{"formula": "sodium germanide (NaGe)", "sg": "C2/c", "case": "nickel substitutional on germanium, under the most favorable growth conditions for the defect", "xc": "ML-r²SCAN with HSE06 band edges", "remark": "further charges may be stable", "formation energy with Fermi level in mid gap [eV]": 1.4}
{"formula": "ordered MgTe0.75S0.25", "sg": "Pmn21", "case": "aluminum substitutional on magnesium, under the most favorable growth conditions for the defect", "xc": "ML-r²SCAN+rVV10 with HSE06 band edges", "remark": "further charges may be stable", "formation energy with Fermi level in mid gap [eV]": 0.1}